Sr2Rh3GaGe4 [P-4m2] was studied in ML-r2SCAN meta-GGA, where its ε<sub>2</sub>^inter(1.25 eV) equals 23.5.
Ta2TiS6 [C2/m] was studied in ML-r2SCAN+rVV10, where its ε<sub>2</sub>^inter(1.25 eV) equals 7.5.
CuRh<sub>2</sub>Mo [P2<sub>1</sub>/m, no. 11] was studied in ML-r2SCAN meta-GGA, where its ε<sub>2</sub>^inter(1.25 eV) equals 47.8.
Within ML-r2SCAN meta-GGA, Ir<sub>5</sub>PdSc<sub>6</sub> [Cmmm, no. 65] is found to have an ε<sub>2</sub>^inter(1.25 eV) of 32.9.
Within ML-r2SCAN meta-GGA, MnMoY<sub>4</sub> [P4/mmm, no. 123] is found to have an ε<sub>2</sub>^inter(1.25 eV) of 27.0.
Within ML-r2SCAN meta-GGA, Au7Ge [Fm-3m] is found to have an ε<sub>2</sub>^inter(1.25 eV) of 33.7.
ZrTi2Mg [P4/mmm] was studied in ML-r2SCAN meta-GGA, where its ε<sub>2</sub>^inter(1.25 eV) equals 37.7.
Within ML-r2SCAN meta-GGA, SrBa<sub>7</sub> [Pca2<sub>1</sub>, no. 29] is found to have an ε<sub>2</sub>^inter(1.25 eV) of 20.2.
Mg4NiIr [I422] was studied in ML-r2SCAN meta-GGA, where its ε<sub>2</sub>^inter(1.25 eV) equals 22.0.
PtCo<sub>4</sub>Ga<sub>8</sub>Mn [I4<sub>1</sub>/acd, no. 142] was studied in ML-r2SCAN meta-GGA, where its ε<sub>2</sub>^inter(1.25 eV) equals 26.1.
Within ML-r2SCAN meta-GGA, Rh<sub>7</sub>RuBi<sub>4</sub>V<sub>3</sub> [P-6, no. 174] is found to have an ε<sub>2</sub>^inter(1.25 eV) of 41.6.
Within ML-r2SCAN meta-GGA, SnAl<sub>7</sub>Y<sub>3</sub>La [C2/m, no. 12] is found to have an ε<sub>2</sub>^inter(1.25 eV) of 30.4.
Ta<sub>10</sub>InLa<sub>3</sub> [Pmmm, no. 47] was studied in ML-r2SCAN meta-GGA, where its ε<sub>2</sub>^inter(1.25 eV) equals 36.9.
Within ML-r2SCAN meta-GGA, AlRhRuNb [C2, no. 5] is found to have an ε<sub>2</sub>^inter(1.25 eV) of 21.0.
Ba2PdAu [P21/m] was studied in ML-r2SCAN meta-GGA, where its ε<sub>2</sub>^inter(1.25 eV) equals 10.9.
Within ML-r2SCAN meta-GGA, Ba4CoNi3Sn4 [P4/mbm] is found to have an ε<sub>2</sub>^inter(1.25 eV) of 18.6.
Within ML-r2SCAN meta-GGA, BiPd<sub>5</sub>Mg<sub>6</sub> [Immm, no. 71] is found to have an ε<sub>2</sub>^inter(1.25 eV) of 26.3.
Within ML-r2SCAN meta-GGA, Pt<sub>4</sub>Pd<sub>3</sub>Mg<sub>4</sub>Ba [Pnc2, no. 30] is found to have an ε<sub>2</sub>^inter(1.25 eV) of 29.2.
Ho2Al3Mo5Pd2 [R3m] was studied in ML-r2SCAN meta-GGA, where its ε<sub>2</sub>^inter(1.25 eV) equals 35.9.
TiSbO2 [C2221] was studied in ML-r2SCAN+U, where its ε<sub>2</sub>^inter(1.25 eV) equals 6.3.
In<sub>5</sub>CuIrBa [Imm2, no. 44] was studied in ML-r2SCAN meta-GGA, where its ε<sub>2</sub>^inter(1.25 eV) equals 39.9.
Al<sub>4</sub>Mn<sub>3</sub> [I4/mmm, no. 139] was studied in ML-r2SCAN meta-GGA, where its ε<sub>2</sub>^inter(1.25 eV) equals 32.5.
Ru<sub>3</sub>LaBa<sub>2</sub>O<sub>12</sub> [C2/m, no. 12] was studied in ML-r2SCAN meta-GGA, where its ε<sub>2</sub>^inter(1.25 eV) equals 5.73.
Within ML-r2SCAN meta-GGA, Zn<sub>3</sub>GaZr<sub>2</sub> [Cmmm, no. 65] is found to have an ε<sub>2</sub>^inter(1.25 eV) of 23.0.